Neural-network predictions for real and hypothetical materials (not calculations).

## CsRbSi2Te4 [I-42m], (001) slab
an ML model of the study of adsorption in HSE06+D4 (starting from r2SCAN+rVV10's structures) results
E_ads(O) from HSE06+D4: 0.81 eV

## Cu5Ca2S7 [C2], (112) slab
an ML model of the study of adsorption in HSE06+D4 (starting from r2SCAN's structures) results
HSE06-D4 adsorption energy of CO: -0.80 eV